Rough figures, taken from calculations and perturbed at random

With approximate hybrid DFT (HSE06), we obtain for C on O's site next to Mg on Ga's site in beta-Ga2O3 (space group C2/m) (remark: C_O–Mg_Ga(+5) has rearranged away from the named sites; C_O–Mg_Ga(+5) may not be converged; the host may rearrange around C_O–Mg_Ga(+5); C_O(+5) may not be converged) a binding energy (C_O[5+] + Mg_Ga[0] ⇌ (C_O-Mg_Ga)[5+], isolated defects minus complex) of 4.26 eV. Calculations on Mg_Hf–La_Hf in ferroelectric orthorhombic hafnium(IV) oxide with approximate hybrid DFT (HSE06) (remark: the host may rearrange around Mg_Hf(0)) yield a binding energy (La_Hf[1-] + Mg_Hf[0] ⇌ (La_Hf-Mg_Hf)[1-], isolated defects minus complex) of 1.25 eV. With approximate hybrid DFT (HSE06), we obtain for V_Si–B_C in beta-carborundum (remark: B_C–v_Si(-1) can rearrange into a lower defect; v_Si can rearrange into a lower defect) a binding energy (B_C[1-] + V_Si[0] ⇌ (B_C-V_Si)[1-], isolated defects minus complex) of 1.78 eV. Calculations on H_i–Pd_Si in diamond cubic elemental silicon with approximate hybrid DFT (HSE06) yield a binding energy (neutral pair from neutral constituents, isolated defects minus complex) of 1.73 eV. With approximate hybrid DFT (HSE06), we obtain for Sn_C–B_C in diamond (carbon) a binding energy (B_C[1-] + Sn_C[0] ⇌ (B_C-Sn_C)[1-], isolated defects minus complex) of -1.01 eV. With approximate hybrid DFT (HSE06), we obtain for P_N–In_Ga in hexagonal gallium mononitride a binding energy (In_Ga[0] + P_N[0] ⇌ (In_Ga-P_N)[0], isolated defects minus complex) of 0.17 eV. With approximate hybrid DFT (HSE06), we obtain for Li_Al–Be_Al in 2H-aluminium nitride a binding energy (Be_Al[1-] + Li_Al[0] ⇌ (Be_Al-Li_Al)[1-], isolated defects minus complex) of 0.35 eV. Calculations on Sr_Zr–C_O in monoclinic zirconium(IV) oxide (space group P21/c) with approximate hybrid DFT (HSE06) yield a binding energy (C_O[2-] + Sr_Zr[2-] ⇌ (C_O-Sr_Zr)[4-], isolated defects minus complex) of -1.31 eV.